Surrogate-model predictions

Compound  Symmetry  System  Method  Result
HfO2  Pca21  complex of S in place of one O atom and a Mn interstitial  surrogate HSE06  binding energy (attraction positive) for S_O(0) + Mn_i(0) → S_O–Mn_i(0) 0.41 eV
4H-SiC  -  Ga on C's site next to La on Si's site  ML-predicted HSE06  defect-pair binding energy for Ga_C(+1) + La_Si(+1) → Ga_C–La_Si(+2) 1.73 eV